Surrogate-model predictions

* monoclinic HfO2 (space group P21/c), Sr on Hf's site next to interstitial Na: surrogate HSE06 binding energy of the complex (neutral pair from neutral constituents, energy released on pairing) 4.66 eV